BaCuNb (Pnma)
functional: ML-r2SCAN
min. plasma freq.: 1.36 eV

Sr8CaLaAl4Sb2 (R3m)
functional: ML-r2SCAN
min. plasma freq.: 0.91 eV

Li3Mg24ZrSc7 (I-4m2)
functional: ML-r2SCAN
min. plasma freq.: 2.08 eV

Y13Ag3 (Amm2)
functional: ML-r2SCAN
min. plasma freq.: 1.05 eV